Estimates, from a fitted model

For each compound: ML-estimated electron affinity E_A [eV]; ML-estimated formation enthalpy per atom [eV per atom]; ML-estimated Debye characteristic temperature [K]; ML-estimated volume per atom [Å³]
Ca3S4Tl2 | 2.12 -1.71 240 26
SrCaAl2Ge2P6 | 3.68 -0.69 360 22
As0.2P0.8 | 4.02 -0.04 290 20
Cs2I5Y | 1.83 -1.74 110 48
BaGeK2Se4 | 2.99 -1.36 180 31
Sr4Nb2O9 | 0.70 -3.19 410 15.2
Ca2BeP2 (Cmc21) | 2.12 -1.09 460 21
GeSe0.6O0.4 | 3.85 -0.63 220 21
KF0.75Cl0.25 | -0.07 -2.76 300 22
Cs0.95Rb0.05F | -0.81 -2.87 170 27
SnH6CNF3 | 2.39 -0.97 250 10.1
S3Tl | 3.79 -0.16 160 25
Cl10Pd2Sr | 5.50 -1.04 160 27
Ba3Ho2(AsS4)4 | 3.37 -1.17 230 25
BaNi3Se3Te | 3.83 -0.76 220 22
HgN4O4Si4Zn | 3.69 -1.70 520 12.0